Output of a DFT surrogate

Within ML-DFT-r2SCAN, the Y-Co-Ru-Al compound Y₂CoRuAl₂ (No. 115) is found to have a transport spin polarization of 12 %.